melt-quenched amorphous Ta-La-Al-O (cation ratio Ta:La:Al = 58:22:20); ML-r2SCAN+rVV10 (remark: a learned potential made the glass); formation energy: -3.25 eV/atom
melt-quenched amorphous Si₂₂.₉B₁₅.₉O₄₄N₁₇.₁; ML-r2SCAN+rVV10 (remark: a learned potential made the glass); formation energy: -2.21 eV/atom